Formula	Method	Remark	φ_Bn [eV]
NbIr3 (110) on an Y2SiO5 (10-1) substrate	ML-r2SCAN+rVV10 with HSE06 band edges	this method failed a lab check	2.38
Sn(100) on GeO2(0001) (quartz structure)	ML-r2SCAN+rVV10 with HSE06 band edges	-	0.28